Properties predicted by machine learning for real and hypothetical materials (not first-principles results)

ML-r2SCAN predicts that the Co8Ir12Ru3W3(011) surface (Pm) has a surface energy γ of 2.8 J/m².
ML-r2SCAN predicts that ZrV6P4 (C2/m) has an unscreened plasma frequency of 2.4 eV.
ML-r²SCAN+rVV10 with HSE06 band edges gives a film of Hf(10-10) on SrCuAs(10-10) (remark: this method failed a lab check) an electron injection barrier of 0.6 eV.
ML-r²SCAN+U gives MnCr2F8 (I-42m) a bulk modulus of 106 GPa.